Rough figures, taken from calculations and perturbed at random.

Based on approximate HSE06+SOC, the E_c(InAs₀.₄₃₇₅P₀.₅₆₂₅) - E_c(In₀.₇₅Al₀.₂₅P) for an Al₀.₂₅In₀.₇₅P/InP₀.₅₆₂₅As₀.₄₃₇₅ heterostructure (substrate: AlP₀.₃₁₂₅Sb₀.₆₈₇₅(001)) is estimated at -0.53 eV.
In approximate HSE06+SOC, the E_c(Al₀.₂₅Ga₀.₇₅N) - E_c(Al₀.₅Ga₀.₅N) associated with a Ga₀.₅Al₀.₅N/Ga₀.₇₅Al₀.₂₅N heterostructure (substrate: Al₀.₅Ga₀.₅N(0001)) is about 0.0 eV.
Here the E_c(InAs₀.₀₆₂₅Sb₀.₉₃₇₅) - E_c(In₀.₈₁₂₅Ga₀.₁₈₇₅Sb) for a Ga₀.₁₈₇₅In₀.₈₁₂₅Sb/InSb₀.₉₃₇₅As₀.₀₆₂₅ heterostructure (substrate: InSb(110)) (remark: a layer has next to no gap) is given by approximate HSE06+SOC as about -0.17 eV.
In this work, the E_c(MgS₀.₆₂₅Te₀.₃₇₅) - E_c(MgSe) for a MgSe/MgTe₀.₃₇₅S₀.₆₂₅ heterostructure (substrate: InP(110)) at the approximate HSE06+SOC level is 0.12 eV.
With exchange and correlation described by approximate HSE06+SOC, the E_c(Si₀.₃₇₅Ge₀.₆₂₅) - E_c(Si₀.₅Ge₀.₅) for Si0.5Ge0.5/Si0.375Ge0.625 on Si0.5Ge0.5(110) is about -0.2 eV.
Here the E_c(Al₀.₂₅Ga₀.₇₅As₀.₁₂₅Sb₀.₈₇₅) - E_c(In₀.₃₇₅Al₀.₂₅Ga₀.₃₇₅Sb) for an In₀.₃₇₅Al₀.₂₅Ga₀.₃₇₅Sb/Al₀.₂₅Ga₀.₇₅As₀.₁₂₅Sb₀.₈₇₅ heterostructure (substrate: InAs₀.₈₇₅Sb₀.₁₂₅(001)) is given by approximate HSE06+SOC as about 0.0 eV.
We report the approximate HSE06+SOC E_c(GaAs) - E_c(Al₀.₃₁₂₅Ga₀.₆₈₇₅P₀.₈₁₂₅Sb₀.₁₈₇₅) for an Al₀.₃₁₂₅Ga₀.₆₈₇₅P₀.₈₁₂₅Sb₀.₁₈₇₅/GaAs heterostructure (substrate: GaAs(001)) as about -0.21 eV.
What does approximate dielectric-dependent hybrid+SOC give for the E_c(AgTaO₃) - E_c(SrTiO₃) of a SrTiO₃/AgTaO₃ heterostructure (substrate: AgTaO₃(001)) (remark: this method failed a lab check: barrier for electrons)? 0.08 eV.
